These calculated values have been blurred a little, so none is exact

Q: What does approximate HSE06 give for N on O's site next to a vacancy of O in bixbyite Sc2O3?
A: The neutral binding energy is 3.01 eV.

Q: What does approximate HSE06 give for the Li_Ga-N_O complex in β-Ga2O3?
A: The binding energy for E_F pinned at the conduction band's bottom is -1.23 eV.

Q: What does approximate HSE06 give for a vacancy left by a missing Zr atom adjacent to the Ti_Zr substitutional defect in monoclinic ZrO2 (remark: Ti_Zr–v_Zr can rearrange into a lower defect; v_Zr can rearrange into a lower defect)?
A: The charge-conserving binding energy for Ti_Zr(0) + v_Zr(-4) → Ti_Zr–v_Zr(-4) is 1.15 eV.

Q: What does approximate HSE06 give for a nearest-neighbor pair of a H_i interstitial and a vacancy on the Hf site in HfZrO4 in Pc (an ordered alloy) (remark: the host may rearrange around v_Hf–H_i(0); the host may rearrange around v_Hf(-1); v_Hf can rearrange into a lower defect)?
A: The binding energy (positive if they attract) (v_Hf(-1) + H_i(+1) → v_Hf–H_i(0)) is 1.03 eV.

Task: estimate the approximate HSE06 result for substitutional C on the As site with O at a site normally held by As as its nearest neighbour in zinc-blende AlAs.
Answer: equilibrium binding energy at mid-gap 0.75 eV

Q: What does approximate HSE06 give for O on N's site next to a vacancy of Si in β-Si3N4 (remark: the host may rearrange around O_N–v_Si(0); O_N–v_Si can rearrange into a lower defect; the host may rearrange around O_N(0); v_Si can rearrange into a lower defect)?
A: The binding energy in the neutral charge state is 5.81 eV.

Q: What does approximate HSE06 give for a vacant B site in the first coordination shell of the C-on-As substitution in cubic BAs in F-43m?
A: The binding energy when E_F lies at the valence band's top is 1.23 eV.

Task: estimate the approximate HSE06 result for carbon at an oxygen site paired with magnesium substituting for aluminum in sapphire (Al2O3).
Answer: E_B (neutral) 3.34 eV

Q: What does approximate HSE06 give for a vacancy on the C site next to interstitial H in 3C-SiC?
A: The complex binding energy with E_F at mid-gap is 1.05 eV.

Task: estimate the approximate HSE06 result for substitutional C on the Si sublattice paired with an O atom at an interstitial site in α-quartz SiO2 in P3221.
Answer: neutral complex dissociation energy 1.27 eV

Q: What does approximate HSE06 give for W substituting for In and a single N atom replacing O side by side in bixbyite In2O3?
A: The binding energy with the Fermi level at mid-gap is 1.19 eV.

Q: What does approximate HSE06 give for the S_N-H_i pair in wurtzite GaN?
A: The charge-conserving binding energy for S_N(+1) + H_i(-1) → S_N–H_i(0) is 0.47 eV.

Task: estimate the approximate HSE06 result for N at an O site next to Si on the La site in hexagonal La2O3 (remark: N_O–Si_La(+6) may not be converged; the host may rearrange around N_O(+5); N_O(+5) may not be converged).
Answer: fixed-charge binding energy for N_O(+5) + Si_La(+1) → N_O–Si_La(+6) 0.88 eV

Task: estimate the approximate HSE06 result for an extra H atom between lattice sites adjacent to interstitial H in cubic ZnS.
Answer: binding energy (positive if they attract) (Fermi level at the valence band's top) -0.67 eV

Q: What does approximate HSE06 give for Te on P's site next to a vacancy of Ga in zinc-blende GaP (remark: v_Ga can rearrange into a lower defect)?
A: The binding energy at E_F = mid-gap is 1.91 eV.

Q: What does approximate HSE06 give for the V_Sb-H_i complex in zinc-blende GaSb (remark: v_Sb–H_i(-1) can rearrange into a lower defect; v_Sb–H_i can rearrange into a lower defect; v_Sb can rearrange into a lower defect; the host may rearrange around H_i(-1))?
A: The defect-pair binding energy for v_Sb(0) + H_i(-1) → v_Sb–H_i(-1) is 1.85 eV.

Task: estimate the approximate HSE06 result for the Al_Ge-Hf_Ge complex in quartz-type GeO2.
Answer: binding energy (positive if they attract) (between neutral defects) 0.31 eV

Task: estimate the approximate HSE06 result for Zn on Ga's site next to a vacancy of Ga in zinc-blende GaAs (remark: the host may rearrange around Zn_Ga–v_Ga(-1); Zn_Ga–v_Ga can rearrange into a lower defect; v_Ga can rearrange into a lower defect).
Answer: binding energy (positive if they attract) (Zn_Ga(-1) + v_Ga(0) → Zn_Ga–v_Ga(-1)) 0.5 eV

Task: estimate the approximate HSE06 result for the F_O-H_i complex in orthorhombic Si2N2O.
Answer: association energy for F_O(-1) + H_i(-1) → F_O–H_i(-2) 0.1 eV

Q: What does approximate HSE06 give for a complex of a Mg_In substitution and zinc substituting for indium in zinc-blende InP in F-43m?
A: The binding energy (positive if they attract) (Mg_In(-1) + Zn_In(-1) + 2 h⁺ → Mg_In–Zn_In(0)) is 0.44 eV.

Task: estimate the approximate HSE06 result for a complex of a single Cl atom replacing S and one P atom in place of a host S atom at nearest-neighbour separation in molybdenite (MoS2) in P63/mmc.
Answer: binding energy in the neutral charge state 1.81 eV

Task: estimate the approximate HSE06 result for a nearest-neighbor pair of a vacant O site and F at an O site in bixbyite Y2O3.
Answer: binding energy of the pair in charge state -2 0.1 eV

Q: What does approximate HSE06 give for Zn on Si's site next to Zn on Si's site in silicon?
A: The binding energy (Fermi level at the conduction band's bottom) is 0.39 eV.

Task: estimate the approximate HSE06 result for the first-neighbour pair formed by the Ti monovacancy and the V_O defect in anatase TiO2.
Answer: defect-pair binding energy for v_O(+2) + v_Ti(-4) → v_O–v_Ti(-2) 1.3 eV

Q: What does approximate HSE06 give for the H interstitial adjacent to one Na atom in place of a host Sn atom in litharge-type SnO?
A: The neutral complex dissociation energy is 1.77 eV.

Q: What does approximate HSE06 give for the W vacancy immediately neighbouring one N atom in place of a host Se atom in 2H-WSe2 (remark: N_Se–v_W(0) is lower with its parts further apart)?
A: The neutral binding energy is 0.12 eV.

Q: What does approximate HSE06 give for the 1NN complex of the Sc_Hf substitutional defect with the Lu-on-Hf substitution in monoclinic HfO2 in P21/c (remark: the host may rearrange around Lu_Hf–Sc_Hf(+1); the host may rearrange around Sc_Hf(+1))?
A: The association energy for Lu_Hf(0) + Sc_Hf(+1) → Lu_Hf–Sc_Hf(+1) is 0.9 eV.

Task: estimate the approximate HSE06 result for the N-on-C substitution paired with a single O atom replacing C at nearest-neighbour distance in C in Fd-3m.
Answer: binding energy (positive if they attract) (N_C(0) + O_C(0) → N_C–O_C(0)) 4.65 eV

Task: estimate the approximate HSE06 result for a complex of a F_O substitution and the lanthanum vacancy in rhombohedral LaAlO3.
Answer: energy released by the reaction F_O(+1) + v_La(0) → F_O–v_La(+1) -0.09 eV

Task: estimate the approximate HSE06 result for a V_F vacancy next to a H_i interstitial in fluorite CaF2.
Answer: charge-conserving binding energy for v_F(+1) + H_i(+1) → v_F–H_i(+2) -0.51 eV

Task: estimate the approximate HSE06 result for Ga in place of one Zn atom next to Mg in place of one Zn atom in InGaZnO4 in P2/m (an ordered alloy).
Answer: binding energy associated with Ga_Zn(+1) + Mg_Zn(0) → Ga_Zn–Mg_Zn(+1) -0.52 eV

Q: What does approximate HSE06 give for a nearest-neighbor pair of Sc replacing an Al atom and Ca replacing an Al atom in wurtzite AlN?
A: The charge-neutral pair binding energy is -0.5 eV.